Surrogate-model predictions for materials that may not exist.

When a dilute Co solute in Pd (Fm-3m) is calculated with ML-r2SCAN meta-GGA, the solution enthalpy referenced to the pure solute element is -0.13 eV.
We ran ML-r²SCAN+rVV10 on the RbLaS2(10-14)/Mg(0001) interface (remark: this method failed a lab check) and found that its work of separation per unit area is 0.59 J/m².
We ran ML-r²SCAN+rVV10 on the (11-20) surface of Ca5VP4 (P3m1) and found that its IP is 3.03 eV.
When BaMo$_{2}$O$_{4}$ (Pnma) is calculated with ML-r²SCAN+U (remark: without LO-TO splitting), the maximum zone-center phonon frequency (no LO-TO splitting) is 628 cm^-1.